Estimates from a network trained on simulations for real and hypothetical materials:

1. ScCa2Ag (F-43m): ML-DFT-r2SCAN reflectance (450 nm) 47.5 %
2. Zr6NbSc5 (Cmmm): ML-DFT-r2SCAN reflectance (450 nm) 50.9 %
3. intermetallic TbCa12 (I4/mmm): ML-DFT-r2SCAN reflectance (450 nm) 64.6 %
4. Y2MnBBi (P4/mmm): ML-DFT-r2SCAN reflectance (450 nm) 44.9 %